Predictions of a model fitted to DFT for known or invented materials (not simulated directly).

Mg6Bi2O9 (space group P-1) (at 300 K) was studied in ML-r²SCAN, where its κ_lat without phonon-isotope scattering equals 4.7 W m-1 K-1.
Within ML-r²SCAN, In3Y21PN7O24 (space group R3m) (at 300 K) is found to have a κ_lat without phonon-isotope scattering of 6.6 W m-1 K-1.